# Learned estimates of DFT results for materials that may not exist

ML-r2SCAN+rVV10 with HSE06 band edges run on monolayer HfSe2 on NbS2 (remark: this method failed a lab check) finished: n-SBH = 1.19 eV
ML-r2SCAN+rVV10 with HSE06 band edges run on TiS2/single-layer α-In2Se3 (tetrahedral In down) contact (remark: this method failed a lab check) finished: n-SBH = 1.35 eV
ML-r2SCAN+rVV10 with HSE06 band edges run on Ga (010)/single-layer arsenene contact (remark: this method failed a lab check) finished: n-SBH = 0.72 eV
ML-r2SCAN+rVV10 with HSE06 band edges run on Ru (0001)/single-layer Sb2Te3 contact (remark: this method failed a lab check) finished: n-SBH = -0.26 eV
ML-r2SCAN+rVV10 with HSE06 band edges run on VN (100)/single-layer WS2 contact (remark: this method failed a lab check) finished: n-SBH = 0.30 eV
ML-r2SCAN+rVV10 with HSE06 band edges run on Hf (0001)/single-layer MoSi2N4 contact (remark: this method failed a lab check) finished: n-SBH = 0.14 eV
ML-r2SCAN+rVV10 with HSE06 band edges run on Cu (110)/single-layer PdSe2 contact (remark: this method failed a lab check) finished: n-SBH = 0.87 eV
ML-r2SCAN+rVV10 with HSE06 band edges run on TaS2/single-layer α-In2Se3 (octahedral In down) contact (remark: this method failed a lab check) finished: n-SBH = 0.65 eV